Surrogate-model predictions

Compound, Symmetry, System, Theory, Result
monoclinic HfO2, #14, missing hafnium atom complexed with an aluminum-for-hafnium substitution, ML-HSE, "binding energy of the complex (Al(Hf)⁻ + v(Hf)²⁻ ⇌ (Al(Hf)–v(Hf))³⁻, positive = bound) 0.76 eV"
3C-SiC, F-43m, Al on Si's site next to Mg on C's site, ML-HSE, "binding energy of the complex (Al(Si)⁰ + Mg(C)²⁺ ⇌ (Al(Si)–Mg(C))²⁺, positive = bound) 1.84 eV"
diamond cubic Si, Fd-3m, Ni on Si's site next to Sc on Si's site, ML-estimated HSE, "binding energy of the complex (Ni(Si)⁰ + Sc(Si)⁻ ⇌ (Ni(Si)–Sc(Si))⁻, positive = bound) 0.88 eV"